Values estimated by a neural network (not simulated directly)

crystal & space group & case & theory & remark & result \\
\hline
Nb2SiAg3 & P63/mmc & - & ML-DFT-r2SCAN & - & K0 152 GPa \\
amorphous tin silicon gallium oxide (Sn0.82Si0.11Ga0.07O1.965) & - & - & ML-r2SCAN with HSE06's shift & a learned potential made the glass; this method failed a lab check & predicted optical gap E_opt from Tauc extrapolation 2.45 eV \\
bilayer Sb2Se2S & - & - & ML-r2SCAN+rVV10 & this method failed a lab check & ideal work of separation 0.297 J/m2 \\
Al3P & Pnma & Al and P on each other's sites, charge: 0 & ML-DFT-r2SCAN & - & formation energy of a close antisite pair 1.37 eV \\
iridium oxide (110)–single-layer tungsten diselenide interface & - & - & ML-r2SCAN+rVV10 & - & work of separation without relaxation 0.52 J/m2 \\
BaDy2SSe3 & #40 & (110) surface & ML-DFT-r2SCAN & 4f levels left out & ionization potential (IP) 5.79 eV \\
RhLaCu4 & P6/mmm & (10-13) surface & ML-DFT-r2SCAN & - & γ_surf 1.42 J/m2 \\
Nb2AlC on GaP(001) & - & - & ML-r2SCAN with HSE06 band edges & this method failed a lab check & Schottky barrier height for electrons 0.96 eV \\
BiLiSe2 & #227 & - & ML-r2SCAN+rVV10 & - & valence-band hole effective mass 0.82 m₀ \\
Rb2Nb3O5Cl7 & C2/c & - & ML-DFT-r2SCAN & - & K0 25.7 GPa \\
lutetium orthovanadate & #88 & point defect Mg_Lu & ML-r2SCAN with HSE06 band edges & further charges may be stable & acceptor ionization energy (0/−1) 0.76 eV \\
Co(NiO)2(CrO4)2·4H2O & #2 & - & ML-DFT-HSE06 & - & high-frequency dielectric constant ε∞ 3.61 \\
monolayer MoTe2 on HfN(100) & - & - & ML-r2SCAN+rVV10 & - & work of separation without relaxation 1.43 J/m2 \\
Ag3Ga & #187 & - & ML-DFT-r2SCAN & - & shear modulus 27.9 GPa \\
amorphous Si3Se7 & - & - & an ML model of a learned potential & - & ρ 3.08 g/cm³ \\
tin tungstate & #109 & paired W-on-Sn and Sn-on-W antisites, charge: 0 & ML-DFT-r2SCAN & - & formation energy of a close antisite pair -0.09 eV \\
wurtzstannite CZTS & - & - & ML-DFT-r2SCAN & - & CBM effective mass 0.141 m₀ \\
AgFeO(SeO3) & Pnma & - & ML-r2SCAN+U+rVV10 & - & predicted E_gap 1.69 eV \\
BaCa2O3 & #139 & point defect Va_Ba & ML-DFT-HSE06 & further charges may be stable & acceptor ionization energy (0/−1) 0.48 eV \\
C11H14ClNO3S & #2 & point defect Va_O & ML-DFT-HSE06 & further charges may be stable & (+1/0) CTL above the VBM 0.26 eV \\
As3Se2 & #12 & point defect As_i, in the growth that favours it most & ML-r2SCAN with HSE06 band edges & further charges may be stable & formation energy with the Fermi level at midgap 1.24 eV \\
C28H22N4 & P-1 & - & ML-r2SCAN and r2SCAN+rVV10 & - & static k value 4.03 \\
CsAl7O2N6 & I-4m2 & - & ML-DFT-r2SCAN & - & shear modulus 85 GPa \\
Cr4MnSe8 & #166 & - & ML-DFT-HSE06 & - & predicted E_gap 0.00 eV \\